Predictions of a model fitted to DFT for real and hypothetical materials (not simulated directly):

We ran ML-r2SCAN+rVV10 with HSE06 band edges on TiAl (101) on top of Li<sub>2</sub>SiO<sub>3</sub> (100) (lithium metasilicate structure) and found that its Schottky barrier to the conduction band is 2.36 eV. When a 4H-SiC channel with a Sc<sub>0.9</sub>N<sub>0.1</sub>O<sub>1.6</sub> dielectric is calculated with ML-r2SCAN with hybrid band edges (remark: a learned potential made the glass; this method failed a lab check), the conduction-band offset ΔE<sub>c</sub> (Sc<sub>0.9</sub>N<sub>0.1</sub>O<sub>1.6</sub> relative to 4H-SiC) is 0.52 eV. We ran ML-r2SCAN with HSE06 band edges on a Zn substitutional on Ti in SnTiGeO<sub>6</sub> in P-1, triclinic (at the allowed chemical potentials that minimize its formation energy) (remark: further charges may be stable) and found that its midgap formation energy is 2.12 eV. We ran ML-r2SCAN+rVV10 on Na<sub>2</sub>Te in Fm-3m, cubic and found that its bulk modulus K is 21.8 GPa. When Sr<sub>6</sub>GaMnB<sub>6</sub>O<sub>18</sub> in P-1, triclinic (for T = 300 K) is calculated with ML-r2SCAN+U, the lattice thermal conductivity κ<sub>pure</sub> of isotopically pure material is 2.68 W m⁻¹ K⁻¹. We ran ML-r2SCAN+rVV10 on the (10-11) face of SnS<sub>2</sub> in R-3m, rhombohedral and found that its ionization potential (IP) is 6.48 eV. When the (11-21) face of Ga<sub>9</sub>Fe<sub>2</sub>Ba in P6/mmm, hexagonal is calculated with ML-RPBE, the E<sub>ads</sub> of OH (RPBE) is -0.69 eV. When HfPdO<sub>3</sub> in P6<sub>3</sub>/m, hexagonal is calculated with ML-HSE06 hybrid DFT, the optical dielectric constant is 4.87. When amorphous As37Se26Te37 is calculated with ML-r2SCAN meta-GGA (remark: a learned potential made the glass), the static relative permittivity is 19.3. When PbLi<sub>2</sub>TeO<sub>6</sub> in R-3, rhombohedral is calculated with ML-r2SCAN+rVV10, the m<sub>h</sub> is 2.99 mₑ. When the MgPb/HfO<sub>2</sub> interface, interfacial oxygen 2 nm⁻² is calculated with ML-r2SCAN meta-GGA (remark: a learned potential made the glass), the unrelaxed W<sub>sep</sub> is 2.53 J m-2. We ran ML-r2SCAN+rVV10 on non-crystalline Y<sub>0.47</sub>Si<sub>0.32</sub>Sr<sub>0.21</sub>O<sub>x</sub> (remark: a learned potential made the glass) and found that its material density is 4.28 g cm⁻³. We ran ML-SCAN on SnCs<sub>3</sub>F<sub>7</sub> in P4/mbm, tetragonal and found that its estimated energy band gap is 5.18 eV. We ran ML-r2SCAN+rVV10 on Fe<sub>3</sub>Si (110) [Fm-3m] on CuInS<sub>2</sub> (110) [I-42d] (remark: this method failed a lab check) and found that its interfacial work of separation is 1.85 J m-2. We ran ML-r2SCAN meta-GGA on Cr<sub>3</sub>BiMg<sub>2</sub>S<sub>8</sub> in R-3m, rhombohedral (remark: without LO-TO splitting) and found that its highest-frequency Γ mode without LO–TO splitting is 371 1/cm. We ran ML-r2SCAN+rVV10 on ordered Cs<sub>6</sub>Al<sub>0.125</sub>In<sub>0.875</sub>Sb<sub>3</sub> in P2<sub>1</sub>/m, monoclinic and found that its formation enthalpy is -0.64 eV/atom.